Estimates, from a fitted model

Zn0.98Cd0.02Te features an ML-estimated band gap E_g of 1.99 eV.
One useful number: Ca0.6Sr0.4F2 has an ML-estimated thermal conductivity λ of 3.74 W m⁻¹ K⁻¹.
The room-temperature ML-estimated band gap of CuC0.99S0.99N0.97I0.03 comes to 4.03 eV.
Nb2GeTe4? ML-estimated work function is 4.40 eV.
The ML-estimated band gap of cubic AlP0.25As0.75 (F-43m, no. 216) (room temperature) is 2.08 eV.
Lab notebook, p. 12: Tb2MnO4, ML-estimated static dielectric constant = 12
Typical value at room temperature, ML-estimated formation enthalpy of Ni0.23Zn0.77O: -1.65 eV/atom
CeCo4P12 is associated with an ML-estimated Debye temperature θ_D of 630 K.
Pb0.51Sn0.49Te possesses an ML-estimated optical dielectric constant of 41.0.
As discussed, the ML-estimated Debye temperature of SrMg9Co2P8 is 371 K.
The ML-estimated Debye temperature exhibited by YbSi2Ru2 is 296 K.
For the model, K4TiO4 gets an ML-estimated band gap of 3.42 electron-volts.